Neither calculated nor measured, every value below is a machine-learned model's estimate of what the named method would find. Some random noise has been added.

The predicted interstitial trapping energy (energy before capture minus energy after, neutral charge states throughout) for interstitial vanadium held at a vacant site bordered by four Bi in substitutional positions in Si, using ML-estimated HSE06, is 0.7 eV.
The ML-estimated r2SCAN segregation energy (energy change on moving the dopant from inside the semiconductor to its most stable interface site) for VSi2 (CrSi2 type) on SiGe(001) with interstitial O at the interface (remark: an idealized interface) is about -0.7 eV.
For a system consisting of Ge at a site normally held by Si at the interface of Ga on Si(001) (remark: an idealized interface), the ML-estimated r2SCAN segregation energy (best interface site versus semiconductor bulk, negative values favour pile-up) is -0.1 eV.
Checked the ML-estimated HSE06 pair binding energy for InGaZnO4 containing Fe on the In sublattice and one H atom in an interstitial position as nearest neighbours (remark: all defects neutral) and got 0.5 eV.
When a single Mn adatom taken up by the V_Mo defect in monolayer MoTe2 is treated with ML-estimated HSE06, the binding energy (energy released when two neutral defects form a neutral pair) is about 3.1 eV.
Estimated work of separation (relaxed separated slabs minus the joined interface, per unit area, with the impurity on its preferred side) for an interface holding F at 13.1 atoms per nm² between AgMg(110) and TiSi-ended Mn5Si3-type Ti5Si3(10-11) (remark: this method has passed no lab check, and failed one on pairs that react) (ML-estimated r2SCAN+rVV10): 1.2 J/m².
System: Nb at an interstitial site at the interface of Ge(001) with an overlayer of Sb (remark: an idealized interface); functional: ML-estimated r2SCAN; segregation energy (energy change on moving the dopant from inside the semiconductor to its most stable interface site): -2.1 eV.
With ML-estimated r2SCAN+rVV10, the work of separation (relaxed separated slabs minus the joined interface, per unit area, with the impurity on its preferred side) for Pt(111) bonded to MgO(110) (rock salt structure) with 10.3 atoms/nm² of Mn in between (remark: this method failed a lab check: a work of adhesion's change between two substrates) is about 3.0 J/m2.
In ML-estimated r2SCAN+rVV10, the work of separation (relaxed separated slabs minus the joined interface, per unit area, with the impurity on its preferred side) associated with the interface between Rh(001) and HfO2(100) (polar orthorhombic hafnia structure) containing N at a coverage of 0.69 ML (remark: this method failed a lab check: a work of adhesion's change between two substrates) is 0.8 J/m2.
The ML-estimated HSE06 pairwise binding energy for one vanadium atom in an interstitial position in the first coordination shell of Pd occupying one Al site in α-Al2O3 (remark: all defects neutral) is about 3.4 eV.
In this work, the complex binding energy (sum of the two neutral formation energies minus that of the neutral pair) for the nearest-neighbour configuration of a substitutional Cr atom and Ti on a host lattice site in Si (Fd-3m) at the ML-estimated HSE06 level is about 1.3 eV.
Density functional theory with ML-estimated r2SCAN+rVV10 puts the work of separation (relaxed separated slabs minus the joined interface, per unit area, with the impurity on its preferred side) for Pd(001) deposited over Mn at a coverage of 1.09 ML on PtCoO2(11-20) (delafossite structure) (remark: this method has passed no lab check, and failed one on pairs that react) at 4.5 J/m².
The predicted segregation energy per atom (most stable interface position minus a position inside the semiconductor) for the ZrGe/Ge(110) heterointerface hosting an interstitial Al atom (remark: an idealized interface), using ML-estimated r2SCAN, is -2.4 eV.
The table lists the ML-estimated HSE06 binding energy (energy released when two neutral defects form a neutral pair) for a defect pair in AlAs (F-43m) with an extra Hf atom between lattice sites next to Mo at an interstitial site as 0.9 eV.
At the ML-estimated r2SCAN level, the segregation energy per atom (most stable interface position minus a position inside the semiconductor) for Sn on a host lattice site located at the Si(111)/V3Sn boundary (remark: an idealized interface) is -0.5 eV.
At the ML-estimated r2SCAN level, the energy of segregation (dopant at the optimal interface site minus dopant in the semiconductor) for an extra Cu atom between lattice sites at the junction of CuTe and Si(110) (remark: an idealized interface) is -1.3 eV.
